Estimates for ideal, clean interfaces

## Pnma SrTa2O6(001) on Fm-3m PbSe(110)
ML-estimated r2SCAN+rVV10 results
work of separation W_sep: 0.57 J/m^2

## rhombohedral antimony telluride (0001) deposited on trigonal Ag₂BaS₂ (0001)
ML-estimated r2SCAN+rVV10 results
work of separation W_sep: 0.54 J/m^2